Estimates from a network trained on simulations (not simulated directly):

When NbZn3 deposited on F-terminated diamond(110) is calculated with ML-r2SCAN meta-GGA, the energy per unit interface area is -3.35 J/m2.
We ran ML-r2SCAN meta-GGA on TiCu2Al deposited on AlSb(001) and found that its energy per unit interface area is 1.06 J/m2.
When LaSi deposited on BP(110) is calculated with ML-r2SCAN meta-GGA, the energy per unit interface area is 0.37 J/m2.
When CaBi2 deposited on Si(001) is calculated with ML-r2SCAN meta-GGA, the energy per unit interface area is 0.41 J/m2.
We ran ML-r2SCAN meta-GGA on Ca2In deposited on BAs(110) and found that its energy per unit interface area is -0.56 J/m2.
When Dy on CdS(0001) is calculated with ML-r2SCAN meta-GGA, the energy per unit interface area is -4.31 J/m2.
We ran ML-r2SCAN meta-GGA on TiAl deposited on BP(001) and found that its energy per unit interface area is 0.93 J/m2.
When ScGe deposited on InGaAs2(001) is calculated with ML-r2SCAN meta-GGA, the energy per unit interface area is -0.30 J/m2.
We ran ML-r2SCAN meta-GGA on OsO2 deposited on Si(001), with Be segregated at the interface and found that its energy per unit interface area is -3.54 J/m2.
We ran ML-r2SCAN meta-GGA on VB deposited on Ga2AsP(001) and found that its energy per unit interface area is 2.02 J/m2.
When ScAs deposited on AlGaAs2(110) is calculated with ML-r2SCAN meta-GGA, the energy per unit interface area is 0.86 J/m2.
We ran ML-r2SCAN meta-GGA on YCo5 deposited on 4H-SiC(000-1) and found that its energy per unit interface area is 1.63 J/m2.
We ran ML-r2SCAN meta-GGA on Ag3Sb deposited on CdS(0001) and found that its energy per unit interface area is 0.40 J/m2.
When RuB2 on GaN(10-10) is calculated with ML-r2SCAN meta-GGA, the energy per unit interface area is 1.85 J/m2.
We ran ML-r2SCAN meta-GGA on Er deposited on GaN(10-10) and found that its energy per unit interface area is -3.09 J/m2.
We ran ML-r2SCAN meta-GGA on ZrRh3 deposited on AlGaN2(10-10) and found that its energy per unit interface area is 1.43 J/m2.